ML-r²SCAN+rVV10 predicts that Cmcm ScGe(010) on I41md NbSb(001) has a contact potential of -1.0 eV.
ML-DFT-r2SCAN predicts that trigonal Sr3AlSnPO9 (P3c1, trigonal) has a predicted minimum direct band gap of 3.2 eV.
ML-r²SCAN+U+rVV10 shifted to the HSE06 gap predicts that rhombohedral MnHfF6 (R-3, rhombohedral) has a refractive index in the long-wavelength limit of 1.46.
ML-r²SCAN+rVV10 with HSE06 band edges predicts that Va_Te in orthorhombic Cd2BeTe3 (Cmc2_1, orthorhombic) (defect formation energy minimized over growth conditions) (remark: further charges may be stable) has a formation energy at the VBM for charge state +2 of 0.7 eV.